Na2NiN6 in P4/mmm | ML-HSE06 hybrid DFT | ε_∞: 3.40
In0.125Al0.875As0.8125Sb0.1875/In0.4375Al0.5625As0.75P0.25 heterostructure, strained to InP (001) | ML-HSE06 + spin-orbit coupling (remark: this method failed a lab check) | conduction band offset ΔE_c (positive if lower in the first layer): -0.10 eV
MoSi2 on top of α-Ga2O3 (11-20) | ML-r²SCAN with HSE06 band edges (remark: this method failed a lab check) | electron injection barrier: 0.30 eV
amorphous Sc59Fe31P10 | ML-r2SCAN meta-GGA (remark: a learned potential made the glass; the modulus is about 15% above a fully relaxed glass's) | E-modulus: 70 GPa
yttrium in P6_3/mmc, hexagonal, dilute Ag solute | ML-r2SCAN meta-GGA | dissolution energy from the elemental solute: -0.04 eV
amorphous In53Ga19Zn16Ge12 oxide | ML-r²SCAN+rVV10 (remark: a learned potential made the glass) | mass density (ρ): 6.14 g/cm^3
Fddd RuAl2(111) on P21/c Pb2O3(100) | ML-r²SCAN+rVV10 with HSE06 band edges | valence band offset ΔE_v (positive if lower in the substrate): 1.79 eV
MnCaAs2 in Fmm2, orthorhombic | ML-r2SCAN meta-GGA | enthalpy of formation: -0.82 eV per atom